Compound  Space group  Functional  C44 [GPa]
Y36Al3Co22Si4  P-42m  ML-r2SCAN meta-GGA  33.6
tetragonal CuPbN$_{2}$ (copper lead nitride)  No. 122  ML-r2SCAN meta-GGA  53.1
monoclinic Cs$_{3}$GaNb$_{4}$W$_{4}$O$_{24}$  No. 11  ML-r2SCAN+U  25.4
Cs3Te8  R-3  ML-r2SCAN+rVV10  8.6
trigonal Sr$_{3}$Lu$_{2}$MoO$_{9}$ (strontium lutetium molybdenum oxide)  No. 164  ML-r2SCAN+U  65.7
monoclinic K$_{3}$Yb$_{2}$RhO$_{6}$ (potassium ytterbium rhodium oxide)  No. 12  ML-r2SCAN meta-GGA  44.6
cubic Pr$_{3}$CuSiO$_{7}$  No. 201  ML-r2SCAN meta-GGA  51.4
monoclinic Sr-Rh-Pd-Sn compound Sr$_{2}$RhPd$_{3}$Sn$_{4}$  No. 13  ML-r2SCAN meta-GGA  27.1